Ba₁₆BiP₇O₂₄N₈ [No. 8] / ML-r²SCAN / modulus of rigidity (G): 33.1 GPa
FeCu₃Sb₈ [No. 10] / ML-r²SCAN+rVV10 / modulus of rigidity (G): 38.6 GPa
Y5W [R-3] / ML-r²SCAN / modulus of rigidity (G): 25.6 GPa
SrTiCrCu₂O₆ [No. 99] / ML-r²SCAN / modulus of rigidity (G): 64 GPa